# Output of a DFT surrogate for possibly hypothetical materials

With ML-r²SCAN, we obtain for the barium yttrium sulfide Ba2Y2S5 (I4/mmm, no. 139) a normal-incidence reflectivity from ε_∞ of 0.151.

With ML-r²SCAN, we obtain for GeKRbS2Se (C2/m, no. 12) a normal-incidence reflectivity from ε_∞ of 0.099.

Calculations on MgSTeZn (P3m1, no. 156) with ML-HSE yield a normal-incidence reflectivity from ε_∞ of 0.158.

Calculations on α-B2CuO6Sr2 with ML-r²SCAN and HSE06 yield a normal-incidence reflectivity from ε_∞ of 0.073.

With ML-HSE, we obtain for the lithium lanthanum neptunium oxide Li2LaNpO6 (R-3, no. 148) a normal-incidence reflectivity from ε_∞ of 0.110.

With ML-r²SCAN, we obtain for Sr2CaAl2P4 (C2/m) a normal-incidence reflectivity from ε_∞ of 0.227.

With ML-r²SCAN, we obtain for AlGa8In3La4S24 (C2/c, no. 15) a normal-incidence reflectivity from ε_∞ of 0.187.

With ML-HSE, we obtain for the yttrium niobium oxide YNbO4 (P2/c, no. 13) a normal-incidence reflectivity from ε_∞ of 0.124.

Calculations on the francium terbium sulfide FrTbS2 (R-3m, no. 166) with ML-HSE yield a normal-incidence reflectivity from ε_∞ of 0.134.

Calculations on As2Mg2O7 (C2/m, no. 12) with ML-HSE yield a normal-incidence reflectivity from ε_∞ of 0.0670.

Calculations on the potassium tin bromide KSn2Br5 (Pbcm, no. 57) with ML-r²SCAN and r²SCAN+rVV10 yield a normal-incidence reflectivity from ε_∞ of 0.135.

Calculations on the copper magnesium oxide CuMg15O16 (I4/mmm, no. 139) with ML-r²SCAN+U and HSE06 yield a normal-incidence reflectivity from ε_∞ of 0.073.

Calculations on O15Te2W3 (P6_3cm, no. 185) with ML-r²SCAN yield a normal-incidence reflectivity from ε_∞ of 0.118.

Calculations on Br2ClLu (C2/m, no. 12) with ML-HSE yield a normal-incidence reflectivity from ε_∞ of 0.076.

Calculations on the cesium ytterbium selenide CsYbSe2 (R-3m, no. 166) with ML-r²SCAN and r²SCAN+rVV10 yield a normal-incidence reflectivity from ε_∞ of 0.182.

With ML-r²SCAN, we obtain for the yttrium titanium oxide Y2TiO5 (Cmcm, no. 63) a normal-incidence reflectivity from ε_∞ of 0.113.